## ZnGaVF6 (C2), (10-1) surface, from the bulk band edges
ML-HSE06 results
ionization potential: 7.25 eV

## (101) monoclinic BaTiO3 surface (C2/c, No. 15), from the bulk band edges
ML-HSE06 results
ionization potential: 7.22 eV